non-crystalline In$_{26}$Ge$_{8}$Te$_{66}$ / ML-r2SCAN+rVV10 (remark: a learned potential made the glass) / mass per unit volume: 5.69 g cm⁻³
Pt (001) on a Li$_{3}$PO$_{4}$ (010) substrate / ML-r2SCAN+rVV10 with HSE06 band edges / n-type barrier height: 4.92 eV
HfPdAs2 (space group P4/nmm) / ML-r2SCAN / incompressibility: 135 GPa
SiAs$_{2}$S$_{4}$ (space group No. 5) / ML-r2SCAN+rVV10 / Tr(κ$_{L}$)/3 of the isotopically pure material at room temperature (BTE, r2SCAN functional): 2.28 W/m-K